4H-SiC channel with an a-Nb0.7Ra0.3O2.05 dielectric by ML-r²SCAN with hybrid band edges (remark: a learned potential made the glass; this method failed a lab check) -> conduction-band edge of the insulator above that of the semiconductor -0.10 eV